| Crystal | Space group | System | Functional | Remark | Ionization energy [eV] |
|---|---|---|---|---|---|
| Li3Y3Al4NiS13(110) surface | Cc, No. 9 | - | ML-r²SCAN | - | 5.6 |
| NaTmZrSe4(010) surface | P2/c, No. 13 | - | ML-r2SCAN+rVV10 | 4f levels left out | 5.6 |
| K2TlBi2F10(101) surface | Pmmm, No. 47 | - | ML-r²SCAN | - | 6.8 |
| K2Mo2O7(001) surface | P-1, No. 2 | - | ML-GGA-PBEsol | - | 6.6 |
| BiZrPaO6(110) surface | Imm2, No. 44 | - | ML-r²SCAN | - | 6.3 |
| MgScAlS4(110) surface | Imma, No. 74 | - | ML-r²SCAN | - | 6.2 |
| BaAl8Hg3O16(103) surface | I4_1/a, No. 88 | - | ML-r2SCAN+rVV10 | - | 5.5 |
| MgCoCrS4 | Imma | (010) surface | ML-r2SCAN+rVV10 | - | 5.6 |
| Co2O3(0001) surface | P-3, No. 147 | - | ML-r2SCAN+rVV10 | - | 6.0 |
| K2Sc4O7(10-10) surface | P-31m, No. 162 | - | ML-r2SCAN+rVV10 | - | 4.5 |
| BiSH(0001) surface | P-3m1, No. 164 | - | ML-r2SCAN+rVV10 | - | 5.8 |
| CsScP2S6(0001) surface | P312, No. 149 | - | ML-r²SCAN | - | 4.4 |
| AgTm3GeS7(10-10) surface | P6_3, No. 173 | - | ML-r²SCAN | 4f levels left out | 5.9 |
| Ca2BiMnO6(110) surface | C2/m, No. 12 | - | ML-r²SCAN | - | 4.1 |
| Cd2Sn2AsSb3(101) surface | C2, No. 5 | - | ML-r2SCAN+rVV10 | - | 4.8 |
| Rb2PbZrSe4(100) surface | C2/c, No. 15 | - | ML-r2SCAN+rVV10 | - | 3.9 |
| AgScSi2As4(100) surface | I-42m, No. 121 | - | ML-r²SCAN | - | 5.0 |
| Ba2CaMnO4(10-12) surface | P3_121, No. 152 | - | ML-r2SCAN+U | - | 2.5 |
| MgZrSe3(3-1-21) surface | R-3, No. 148 | - | ML-r2SCAN+rVV10 | - | 6.1 |
| AgFe2TaO4(TeO3)2(121) surface | P-1, No. 2 | - | ML-r²SCAN | - | 5.8 |
| CdAuO2(10-1) surface | P-1, No. 2 | - | ML-r²SCAN | - | 5.2 |
| Zn4Te3S(11-20) surface | R3m, No. 160 | - | ML-r2SCAN+rVV10 | - | 5.5 |
| AgTaWO6(0001) surface | P-31c, No. 163 | - | ML-r2SCAN+rVV10 | - | 5.9 |
| FrLiCu2Cl4(102) surface | I222, No. 23 | - | ML-r2SCAN+rVV10 | - | 5.0 |